ML-r²SCAN+rVV10 predicts that a (100)-oriented surface of tetragonal AlZnBiTe₄ in No. 126 has an ionization potential of 5.5 eV. ML-r²SCAN+rVV10 with HSE06 band edges predicts that Cd (0001) on NaTaO₃ (001) has an electron barrier of 0.1 eV.